Surrogate-model predictions

WSi₂(001) [I4/mmm] deposited on Hf(10-10) [P6₃/mmc]; ML-estimated r2SCAN+rVV10; ideal work of separation 4.43 J m-2
CaCl₂(100) [Pnnm] deposited on Sr₂Si(010) [Pnma]; ML-estimated r2SCAN+rVV10; ideal work of separation 0.59 J m-2
ZrMo₂(110) [Fd-3m] deposited on LuIr₂(110) [Fd-3m]; ML-estimated r2SCAN+rVV10; ideal work of separation 6.2 J m-2
P4/mmm CoPt(001) on P63/mmc Na3Sb(10-10); ML-estimated r2SCAN+rVV10 (remark: this method failed a lab check: work of separation); ideal work of separation 1.69 J m-2
NiMnSb(110) [F-43m] deposited on LaOCl(001) [P4/nmm]; ML-estimated r2SCAN+rVV10 (remark: this method failed a lab check: work of separation); ideal work of separation 0.43 J m-2
Cd(0001) [P6₃/mmc] deposited on Ta₂Se(001) [P4/nmm]; ML-estimated r2SCAN+rVV10; ideal work of separation 0.56 J m-2
CuCl(110) [F-43m] deposited on RuP₂(010) [Pnnm]; ML-estimated r2SCAN+rVV10; ideal work of separation 1.41 J m-2
P63mc PbI2(0001) on Pnma PrScO3(001); ML-estimated r2SCAN+rVV10; ideal work of separation 0.43 J m-2
NiSi(001) [Pnma] deposited on Al₂TiO₅(010) [Cmcm]; ML-estimated r2SCAN+rVV10 (remark: this method failed a lab check: work of separation); ideal work of separation 1.12 J m-2
Cs(110) [Im-3m] deposited on Ta₅B₆(010) [Cmmm]; ML-estimated r2SCAN+rVV10; ideal work of separation 1.01 J m-2
ErAs(100) [Fm-3m] deposited on BaO(100) [Fm-3m]; ML-estimated r2SCAN+rVV10 (remark: this method failed a lab check: work of separation); ideal work of separation 1.06 J m-2
Pnnm PtGe2(101) on I4/mmm MoSi2(001); ML-estimated r2SCAN+rVV10; ideal work of separation 2.52 J m-2